Machine-learning estimates, not calculations

| formula | method | remark | W_sep [J/m²] |
|---|---|---|---|
| LaMg₂(111)/Mo(100) stack | ML-predicted r2SCAN+rVV10 | - | 3.05 |
| Ni₃S₂(101̄1)/GaAs(100) stack | ML-predicted r2SCAN+rVV10 | this method failed a lab check: work of separation | 1.28 |
| MoSe₂(0001)/cubic GeTe(111) stack | ML-predicted r2SCAN+rVV10 | - | 0.32 |
| Ca(001) on Mo2C(101) (ζ-Fe2N structure) | ML-predicted r2SCAN+rVV10 | this method has passed no lab check, and failed one on pairs that react | 2.28 |
| ZrRu(100)/PdSe₂(001) stack | ML-predicted r2SCAN+rVV10 | this method failed a lab check: work of separation | 3.25 |
| I4/mmm Pt2Si(100) on Pm-3m LiTl(100) | ML-predicted r2SCAN+rVV10 | - | 2.36 |
| LaZn₅(112̄1)/TaB₂(101̄2) stack | ML-predicted r2SCAN+rVV10 | - | 3.02 |
| Ta₃Al₂C(110)/YPt₃(110) stack | ML-predicted r2SCAN+rVV10 | - | 5.4 |
| Ho(0001)/TiH₂(101) stack | ML-predicted r2SCAN+rVV10 | - | 2.42 |
| Cmcm HfSi2(010) on I4/m Hf5Te4(110) | ML-predicted r2SCAN+rVV10 | - | 2.01 |
| Ni₃Se₂(011̄2)/TmAu(110) stack | ML-predicted r2SCAN+rVV10 | - | 2.22 |
| CoAl(110) bonded to Pd₂Si(112̄1) | ML-predicted r2SCAN+rVV10 | this method has passed no lab check, and failed one on pairs that react | 3.23 |
| I4/mcm Ni2B(110) on Im-3m Fe(100) | ML-predicted r2SCAN+rVV10 | - | 3.92 |
| Cu(111)/MnPt(101) stack | ML-predicted r2SCAN+rVV10 | - | 3.24 |
| SrS(100)/Na₂PtO₂(010) stack | ML-predicted r2SCAN+rVV10 | - | 0.67 |
| Y(0001) bonded to Si-ended Mo₃Si(110) | ML-predicted r2SCAN+rVV10 | this method has passed no lab check, and failed one on pairs that react | 3.18 |
| Sb(0001) bonded to KCl(110) | ML-predicted r2SCAN+rVV10 | this method failed a lab check: a work of adhesion's change between two substrates | 0.21 |
| La(001) bonded to N-ended Ta₂N(112̄1) | ML-predicted r2SCAN+rVV10 | this method has passed no lab check, and failed one on pairs that react | 2.5 |
| NbIr₃(111)/DyH₂(111) stack | ML-predicted r2SCAN+rVV10 | - | 3.12 |
| AlP(110)/Li₂AgSb(110) stack | ML-predicted r2SCAN+rVV10 | - | 0.8 |
| Pm-3m HoMg(100) on P42/n Hf3Ge(100) | ML-predicted r2SCAN+rVV10 | - | 2.89 |
| Pt₃Si(111̄)/BaMoO₃(110) stack | ML-predicted r2SCAN+rVV10 | - | 1.76 |
| P-62m TaN(10-10) on Fm-3m NaBr(100) | ML-predicted r2SCAN+rVV10 | this method failed a lab check: work of separation | 0.9 |
| Fm-3m ErAs(100) on Pnma Sr2Sn(001) | ML-predicted r2SCAN+rVV10 | this method failed a lab check: work of separation | 0.85 |